| compound | symmetry | system | method | remark | result |
|---|---|---|---|---|---|
| AgCuBeSnSe4 | I-4 | Ho on Cu's site, in the growth that favours it most | ML-r2SCAN+rVV10 with HSE06 band edges | further charges may be stable | formation energy with the Fermi level at midgap 2.4 eV |
| Sc₂Si₂O₇ | Fd3̄m, #227 | H interstitial | an ML model of the study of a defect (r2SCAN, against HSE06's band edges) | further charges may be stable | defect formation energy for a midgap Fermi level, minimized over the allowed atomic chemical potentials 1.8 eV |
| Mg₅TeSe₃S | P2₁, #4 | H interstitial, in the growth environment that most promotes this defect | ML-r2SCAN with HSE06 band edges | further charges may be stable | formation energy with the Fermi level at midgap 1.8 eV |
| CeSiO₄ | Cmmm, #65 | vacant Ce site, in the growth environment that most promotes this defect | ML-r2SCAN with HSE06 band edges | further charges may be stable | formation energy with the Fermi level at midgap 5.7 eV |
| Al₃YO₆ | Ia3̄, #206 | Al self-interstitial, in the growth environment that most promotes this defect | ML-r2SCAN with HSE06 band edges | further charges may be stable | formation energy with the Fermi level at midgap -0.2 eV |
| Ga₄SiO₈ | C2/m, #12 | O self-interstitial, in the growth environment that most promotes this defect | ML-r2SCAN with HSE06 band edges | further charges may be stable | formation energy with the Fermi level at midgap 2.8 eV |
| Zn₂P₂O₇ | C2/m, #12 | Al interstitial, in the growth environment that most promotes this defect | ML-r2SCAN with HSE06 band edges | further charges may be stable | formation energy with the Fermi level at midgap 2.7 eV |
| AlTaO₄ | P2/c, #13 | H interstitial | an ML model of the study of a defect (r2SCAN, against HSE06's band edges, with one trapped carrier's self-interaction removed) | further charges may be stable | defect formation energy for a midgap Fermi level, minimized over the allowed atomic chemical potentials 0.4 eV |
| Be3BN3 | R3m | Rh on B's site | an ML model of the study of a defect (r2SCAN, against HSE06's band edges) | further charges may be stable | defect formation energy for a midgap Fermi level, minimized over the allowed atomic chemical potentials 4.4 eV |
| GeO₂ | P4₂/mnm, #136 | Ga replacing Ge, in the growth environment that most promotes this defect | ML-r2SCAN with HSE06 band edges | further charges may be stable | formation energy with the Fermi level at midgap 0.7 eV |
| BaPb2(SO4)3 | P1 | Si on S's site | an ML model of the study of a defect (r2SCAN, against HSE06's band edges) | further charges may be stable | defect formation energy for a midgap Fermi level, minimized over the allowed atomic chemical potentials 0.8 eV |
| In₂O₃ | Ia3̄, #206 | Co replacing In, in the growth environment that most promotes this defect | ML-r2SCAN with HSE06 band edges | further charges may be stable | formation energy with the Fermi level at midgap 0.9 eV |
| NbS3 | P21/c | I on S's site, in the growth that favours it most | ML-r2SCAN+rVV10 with HSE06 band edges | further charges may be stable | formation energy with the Fermi level at midgap 2.2 eV |
| BaMgBiF | P4/nmm, #129 | Pb replacing Bi, in the growth environment that most promotes this defect | ML-r2SCAN+rVV10 with HSE06 band edges | further charges may be stable | formation energy with the Fermi level at midgap 0.3 eV |
| Sr2CuGaO3S | P4/nmm | Pt on S's site, in the growth that favours it most | ML-r2SCAN with HSE06 band edges | further charges may be stable | formation energy with the Fermi level at midgap 2.2 eV |
| YB₃O₆ | P2₁/c, #14 | C replacing O, in the growth environment that most promotes this defect | ML-r2SCAN with HSE06 band edges | further charges may be stable | formation energy with the Fermi level at midgap 3.9 eV |
| LuNbO₄ | P1̄, #2 | Cu interstitial | an ML model of the study of a defect (r2SCAN, against HSE06's band edges) | further charges may be stable | defect formation energy for a midgap Fermi level, minimized over the allowed atomic chemical potentials 1.6 eV |
| alpha-CaSiN₂ | - | Ga replacing Si, in the growth environment that most promotes this defect | ML-r2SCAN with HSE06 band edges | further charges may be stable | formation energy with the Fermi level at midgap 0.5 eV |
| Sc2Al13In13As28 | Cmmm | B on As's site, in the growth that favours it most | ML-r2SCAN+rVV10 with HSE06 band edges | further charges may be stable | formation energy with the Fermi level at midgap 2.4 eV |
| ScOF | P4/nmm, #129 | F self-interstitial, in the growth environment that most promotes this defect | ML-r2SCAN with HSE06 band edges | further charges may be stable | formation energy with the Fermi level at midgap 0.5 eV |
| Sr₂SbF | I4̄2d, #122 | vacant F site, in the growth environment that most promotes this defect | ML-r2SCAN with HSE06 band edges | further charges may be stable | formation energy with the Fermi level at midgap 0.3 eV |
| Ag2Au2SiSe4 | I222 | Mg on Ag's site, in the growth that favours it most | ML-r2SCAN+rVV10 with HSE06 band edges | further charges may be stable | formation energy with the Fermi level at midgap 1.0 eV |
| CsMgF₃ | P6₃/mmc, #194 | Cs self-interstitial, in the growth environment that most promotes this defect | ML-r2SCAN with HSE06 band edges | further charges may be stable | formation energy with the Fermi level at midgap 2.3 eV |
| CdSe | F4̄3m, #216 | Ag replacing Cd, in the growth environment that most promotes this defect | ML-r2SCAN+rVV10 with HSE06 band edges | further charges may be stable | formation energy with the Fermi level at midgap 0.6 eV |
| Cu₂HgSiTe₂S₂ | C2, #5 | N replacing Si, in the growth environment that most promotes this defect | ML-r2SCAN with HSE06 band edges | further charges may be stable | formation energy with the Fermi level at midgap 4.0 eV |
| MgSc₂O₄ | Cmcm, #63 | Sc antisite on the Mg site, in the growth environment that most promotes this defect | ML-r2SCAN with HSE06 band edges | further charges may be stable | formation energy with the Fermi level at midgap -2.0 eV |
| CdCN2 | R-3m | interstitial Mg, in the growth that favours it most | ML-r2SCAN with HSE06 band edges | further charges may be stable | formation energy with the Fermi level at midgap 3.0 eV |
| Al₄GeO₈ | C2/m, #12 | As interstitial | an ML model of the study of a defect (r2SCAN, against HSE06's band edges) | further charges may be stable | defect formation energy for a midgap Fermi level, minimized over the allowed atomic chemical potentials 4.5 eV |
| Rb₂MnS₂ | Ibam, #72 | Rb self-interstitial, in the growth environment that most promotes this defect | ML-r2SCAN+rVV10 with HSE06 band edges | further charges may be stable | formation energy with the Fermi level at midgap 1.2 eV |
| LaTaO4 | P21/c | N on O's site | an ML model of the study of a defect (r2SCAN, against HSE06's band edges) | further charges may be stable | defect formation energy for a midgap Fermi level, minimized over the allowed atomic chemical potentials 1.5 eV |
| CdSb₂ | I4₁22, #98 | H interstitial | an ML model of the study of a defect (r2SCAN+rVV10, against HSE06's band edges) | further charges may be stable | defect formation energy for a midgap Fermi level, minimized over the allowed atomic chemical potentials 1.1 eV |
| Na2ThUN4 | P2/m | interstitial H, in the growth that favours it most | ML-r2SCAN with HSE06 band edges | further charges may be stable | formation energy with the Fermi level at midgap 0.4 eV |